Estimates, from a fitted model

Columns: ML-estimated elastic stiffness c_12 [GPa]; ML-estimated melting point [kelvin]; ML-estimated bulk modulus [GPa]; ML-estimated thermal conductivity κ [W/mK]; ML-estimated formation energy [eV/at.]
Ce0.16Gd0.84: 23.2, 1364, 34, 6.3, -0.07
Be2RbCsCl6: 7.6, 659, 13, 0.68, -2.0
Ta0.97Zr0.03: 155, 3112, 200, 43.5, -0.03
Ce2MnO4: 95, 2102, 120, 2.96, -3.3
InCa3Rb3Sb4: 16.3, 1185, 24, 0.95, -0.78
Mg0.99Mn0.01O2H2: 42.6, 1013, 41, 15.7, -1.9
Ir0.24Mo0.76: 177, 2311, 300, 15.7, -0.09
YAg13: 73, 1192, 100, 100, -0.07